{"compound": "tetragonal Ba1 Hg3 O4", "space_group": "I4/mmm, no. 139", "system": "(100) facet", "method": "ML-DFT (r2SCAN)", "IP [eV]": 4.91}
{"compound": "RbIn4As3S2", "space_group": "P-4m2", "system": "(001) surface", "method": "ML-DFT (r2SCAN)", "IP [eV]": 2.32}
{"compound": "orthorhombic Ag2 Se2 Sn1 Te1", "space_group": "Cmc21, no. 36", "system": "(100) facet", "method": "ML-r2SCAN+rVV10", "IP [eV]": 5.37}
{"compound": "ZrSnO4", "space_group": "P2/c", "system": "(111) surface", "method": "ML-DFT (r2SCAN)", "IP [eV]": 7.17}
{"compound": "K2Na3P3O10", "space_group": "C2/c", "system": "(11-1) surface", "method": "ML-DFT (r2SCAN)", "IP [eV]": 5.28}
{"compound": "monoclinic Cs3 Mo2 O8", "space_group": "C2/c, no. 15", "system": "(10-1) facet", "method": "ML-DFT-PBEsol", "IP [eV]": 5.75}
{"compound": "monoclinic As1 Se3 Sr1", "space_group": "P21/c, no. 14", "system": "(010) facet", "method": "ML-r2SCAN+rVV10", "IP [eV]": 5.75}
{"compound": "NiAl6TiO12", "space_group": "P-1", "system": "(111) surface", "method": "ML-DFT (r2SCAN)", "IP [eV]": 6.05}
{"compound": "tetragonal H2 Na1 O2 Rb1", "space_group": "I4/mcm, no. 140", "system": "(101) facet", "method": "ML-DFT (r2SCAN)", "IP [eV]": 4.28}
{"compound": "monoclinic Al4 Hg1 Te7", "space_group": "P21, no. 4", "system": "(10-1) facet", "method": "ML-DFT (r2SCAN)", "IP [eV]": 5.45}
{"compound": "trigonal As2 O6 Pb1", "space_group": "P-31m, no. 162", "system": "(0001) facet", "method": "ML-DFT (r2SCAN)", "IP [eV]": 5.54}
{"compound": "rhombohedral Cs1 S2 Sc1", "space_group": "R-3m, no. 166", "system": "(10-14) facet", "method": "ML-r2SCAN+rVV10", "IP [eV]": 4.35}
{"compound": "orthorhombic Be1 Ga2 O4", "space_group": "Pnma, no. 62", "system": "(121) facet", "method": "ML-r2SCAN+U", "IP [eV]": 7.18}
{"compound": "triclinic Cl4 S3 Sr8 Te3", "space_group": "P-1, no. 2", "system": "(010) facet", "method": "ML-r2SCAN+rVV10", "IP [eV]": 4.53}
{"compound": "monoclinic Cd1 Cl6 Mg2", "space_group": "C2/m, no. 12", "system": "(101) facet", "method": "ML-r2SCAN+rVV10", "IP [eV]": 7.98}
{"compound": "orthorhombic In1 Li1 Mg6 Te8", "space_group": "Imm2, no. 44", "system": "(051) facet", "method": "ML-r2SCAN+rVV10", "IP [eV]": 5.72}
{"compound": "Cd2SeS", "space_group": "I-42d", "system": "(110) surface", "method": "ML-r2SCAN+rVV10", "IP [eV]": 6.13}
{"compound": "monoclinic Po1 Se1 Te1", "space_group": "P21/m, no. 11", "system": "(110) facet", "method": "ML-r2SCAN+rVV10", "IP [eV]": 5.15}
{"compound": "tetragonal Ca1 Na1 P1", "space_group": "P4/nmm, no. 129", "system": "(110) facet", "method": "ML-DFT (r2SCAN)", "IP [eV]": 3.08}
{"compound": "triclinic Al3 In3 S8 Si1", "space_group": "P-1, no. 2", "system": "(111) facet", "method": "ML-r2SCAN+rVV10", "IP [eV]": 5.40}
{"compound": "Fr2NpCl6", "space_group": "Fm-3m", "system": "(311) surface", "method": "ML-r2SCAN+rVV10", "IP [eV]": 5.94}
{"compound": "rhombohedral Ba1 Dy6 O12 Sr2", "space_group": "R-3m, no. 166", "system": "(0001) facet", "method": "ML-DFT (r2SCAN)", "remark": "4f levels left out", "IP [eV]": 3.34}
{"compound": "HfGeTe4", "space_group": "P21/c", "system": "(011) surface", "method": "ML-r2SCAN+rVV10", "IP [eV]": 4.97}
{"compound": "cubic lanthanum fluoride (LaF3)", "space_group": "Pm-3m, no. 221", "system": "(100) facet", "method": "ML-r2SCAN+rVV10", "IP [eV]": 9.30}